Fm-3m Al(110) on Fm-3m NaF(100) by ML-r²SCAN+rVV10 (remark: this method failed a lab check) => work of separation 0.37 J m⁻²
Rh$_2$P (100) (Fm$\bar{3}$m)/Ba$_2$Bi$_2$O$_5$ (10$\bar{1}$) (P2$_1$/c) by ML-r²SCAN+rVV10 (remark: this method failed a lab check) => work of separation 1.36 J m⁻²
Pnma GdGaO3(110) on I4/mmm Sr2ZnN2(110) by ML-r²SCAN+rVV10 (remark: this method failed a lab check) => work of separation 1.60 J m⁻²
InGaSb$_2$ (001) (P$\bar{4}$m2) [zincblende (100)]/NaBr (100) (Fm$\bar{3}$m) by ML-r²SCAN+rVV10 (remark: this method failed a lab check) => work of separation 0.28 J m⁻²
MgAu (110) (Pm$\bar{3}$m)/LaAlO$_3$ (10$\bar{1}$4) (R$\bar{3}$c), fit 2 by ML-r²SCAN+rVV10 (remark: this method failed a lab check) => work of separation 1.30 J m⁻²
Pd$_3$Sn (100) (Pm$\bar{3}$m)/Mg$_2$NF (001) (I4$_1$/amd) by ML-r²SCAN+rVV10 (remark: this method failed a lab check) => work of separation 1.59 J m⁻²
Ni (111) (Fm$\bar{3}$m)/ZrB$_2$ (10$\bar{1}$1) (P6/mmm) by ML-r²SCAN+rVV10 (remark: this method failed a lab check) => work of separation 4.25 J m⁻²
I-42d ZnSnAs2(101) on Fddd RuGa2(001) by ML-r²SCAN+rVV10 (remark: this method failed a lab check) => work of separation 1.68 J m⁻²
HgCdTe$_2$ (001) (P$\bar{4}$m2) [zincblende (100)]/Si (100) (Fd$\bar{3}$m), fit 2 by ML-r²SCAN+rVV10 (remark: this method failed a lab check) => work of separation 1.12 J m⁻²
KLuS$_2$ (10$\bar{1}$4) (R$\bar{3}$m)/Ba$_2$ZrS$_4$ (001) (I4/mmm) by ML-r²SCAN+rVV10 (remark: this method failed a lab check) => work of separation 0.67 J m⁻²
Fm-3m LiBr(100) on R-3c AlF3(11-20), fit 2 by ML-r²SCAN+rVV10 (remark: this method failed a lab check) => work of separation 0.53 J m⁻²
TiNiSn (110) (F$\bar{4}$3m)/TaON (100) (P2$_1$/c) by ML-r²SCAN+rVV10 (remark: this method failed a lab check) => work of separation 2.20 J m⁻²
Dy$_2$O$_3$ (110) (Ia$\bar{3}$)/Rb$_2$Se (110) (Fm$\bar{3}$m) by ML-r²SCAN+rVV10 (remark: this method failed a lab check) => work of separation 0.74 J m⁻²
CaMoO$_4$ (101) (I4$_1$/a)/C (100) (Fd$\bar{3}$m) by ML-r²SCAN+rVV10 (remark: this method failed a lab check) => work of separation 0.97 J m⁻²
Pd$_5$B$_2$ (100) (C2/c)/Cu (100) (Fm$\bar{3}$m), fit 4 by ML-r²SCAN+rVV10 (remark: this method failed a lab check) => work of separation 3.21 J m⁻²
CsBr (100) (Pm$\bar{3}$m)/SrZrO$_3$ (100) (Pm$\bar{3}$m) by ML-r²SCAN+rVV10 (remark: this method failed a lab check) => work of separation 0.55 J m⁻²
Li (110) (Im$\bar{3}$m)/LaSF (001) (P4/nmm) by ML-r²SCAN+rVV10 (remark: this method failed a lab check) => work of separation 1.04 J m⁻²
R-3m KLaTe2(0001) on P63/mmc MoS2(0001) by ML-r²SCAN+rVV10 (remark: this method failed a lab check) => work of separation 0.24 J m⁻²
P4/nmm BiOF(001) on F-43m HoAuSn(110) by ML-r²SCAN+rVV10 (remark: this method failed a lab check) => work of separation 1.05 J m⁻²
SrBi$_2$O$_4$ (100) (C2/m)/YbSi$_2$ (10$\bar{1}$1) (P6/mmm) by ML-r²SCAN+rVV10 (remark: this method failed a lab check) => work of separation 0.57 J m⁻²
LaLuO$_3$ (001) (Pnma)/Cu$_2$GeTe$_3$ (010) (Imm2) by ML-r²SCAN+rVV10 (remark: this method failed a lab check) => work of separation 0.90 J m⁻²
Na$_2$PtO$_2$ (001) (Immm)/Li$_3$N (10$\bar{1}$0) (P6/mmm) by ML-r²SCAN+rVV10 (remark: this method failed a lab check) => work of separation 0.95 J m⁻²
GdTaO$_4$ (001) (P2/c)/PbZrO$_3$ (001) (Pbam) by ML-r²SCAN+rVV10 (remark: this method failed a lab check) => work of separation 1.73 J m⁻²
La$_2$O$_2$Te (101) (I4/mmm)/Mo$_2$N (001) (I4$_1$/amd) by ML-r²SCAN+rVV10 (remark: this method failed a lab check) => work of separation 1.29 J m⁻²
TaRu (101) (P4/mmm)/CoSi$_2$ (111) (Fm$\bar{3}$m), fit 2 by ML-r²SCAN+rVV10 (remark: this method failed a lab check) => work of separation 4.03 J m⁻²
ThO$_2$ (111) (Fm$\bar{3}$m)/RuS$_2$ (100) (Pa$\bar{3}$) by ML-r²SCAN+rVV10 (remark: this method failed a lab check) => work of separation 0.90 J m⁻²
KPrTe$_2$ (10$\bar{1}$4) (R$\bar{3}$m)/SiC (110) (F$\bar{4}$3m) by ML-r²SCAN+rVV10 (remark: this method failed a lab check) => work of separation 1.01 J m⁻²
P63/mmc Re(0001) on P63/mmc ZrNi3(0001) by ML-r²SCAN+rVV10 (remark: this method failed a lab check) => work of separation 5.07 J m⁻²
F-43m BAs(110) on I41md TaAs(001) by ML-r²SCAN+rVV10 (remark: this method failed a lab check) => work of separation 3.48 J m⁻²
Pnma SrCaSi(001) on Fm-3m Cu(111) by ML-r²SCAN+rVV10 (remark: this method failed a lab check) => work of separation 1.84 J m⁻²
ScTe (10$\bar{1}$3) (P6$_3$/mmc)/HfO$_2$ (110) (Fm$\bar{3}$m) by ML-r²SCAN+rVV10 (remark: this method failed a lab check) => work of separation 1.63 J m⁻²
Si$_3$N$_4$ (0001) (P6$_3$/m)/CaO (100) (Fm$\bar{3}$m) by ML-r²SCAN+rVV10 (remark: this method failed a lab check) => work of separation 2.41 J m⁻²